Crystal; Symmetry; Case; Theory; Remark; Result
SnAl2S3; P-3m1; (0001) surface; ML-DFT-r2SCAN; -; work function 4.8 eV
Cs7CuSi21P24; Fd-3m, no. 227; -; ML-r2SCAN+rVV10; -; mean electron effective mass 0.7 m_e
AgGaTe2 (silver gallium telluride); I4/mcm, no. 140; neutral silver monovacancy, Ag-rich; ML-r2SCAN+rVV10; -; formation energy 0.1 eV
crystalline WNb/a-ZrO2 interface; -; -; ML-DFT-r2SCAN; "a learned potential made the glass; this method failed a lab check"; effective work function 3.8 eV
Al3BC; P6_3/mmc, no. 194; (10-10) surface; ML-DFT-r2SCAN; -; ionization energy 3.8 eV
BeNb3IrI8F6; P43212; (100) surface; ML-DFT-r2SCAN; -; ionization energy 5.8 eV
Ca4As2IBr; P2/m, no. 10; -; ML-r2SCAN+rVV10; -; formation energy -1.7 eV/atom
trigonal Te (10-10) on a trigonal CaMg2Sb2 (0001) substrate; -; -; ML-r2SCAN+rVV10; this method failed a lab check; work of separation 0.5 J/m²
LiF (110) covered by Sn (100); -; -; ML-r2SCAN+rVV10; this method failed a lab check; work of separation 0.3 J/m²
BaLa3Cr3TiO12; Pmmm; (010) surface, from the bulk band edges; ML-r2SCAN+U; -; ionization energy 4.6 eV
CuMgP4O12; C2/c, no. 15; neutral oxygen monovacancy, O-rich; ML-DFT-r2SCAN; -; formation energy 3.8 eV
Sc2MgSn; P4/mmm, no. 123; (001) surface; ML-RPBE; -; adsorption energy of H by RPBE -0.6 eV
KPt4Si4; I4/m, no. 87; (110) surface; ML-DFT-r2SCAN; -; work function 2.6 eV
Ca6Pd2N; P21/c; -; ML-DFT-r2SCAN; -; shear modulus 17 GPa
Ta2C (01−11) covered by Ni (111); -; -; ML-r2SCAN+rVV10; this method failed a lab check; work of separation 4.3 J/m²
CeMo6Se8; R-3, no. 148; (01-12) surface; ML-r2SCAN+rVV10; -; surface energy 0.7 J/m2
AlGaAs2 (001)–Ti3SiC2 interface; -; -; ML-DFT-r2SCAN; -; interface energy -0.7 J/m²
VSi/a-Al2O3 interface, interfacial oxygen 4.5 nm⁻²; -; -; ML-DFT-r2SCAN; "a learned potential made the glass; this method failed a lab check"; effective work function 4.5 eV
Rb9BaLu3ThAs8; C2/m, no. 12; -; ML-r2SCAN+rVV10; -; mean electron effective mass 0.9 m_e
Cu3PbTi8F40; Cm; -; ML-PBE0; -; electronic permittivity 2.4
ErIrB4; Pbam, no. 55; -; ML-DFT-r2SCAN; 4f levels left out; estimated band gap 0.0 eV
HgAl2GeSb4; I-4, no. 82; -; ML-DFT-r2SCAN; -; shear modulus 29 GPa
melt-quenched amorphous (SnO2)0.69(ZnO)0.31; -; -; ML-r2SCAN+rVV10; a learned potential made the glass; density 6.4 g/cm³
Ac2H2TeS; P-3m1, no. 164; at 300 K; ML-r2SCAN+rVV10; -; isotopically pure lattice thermal conductivity 7 W/(m K)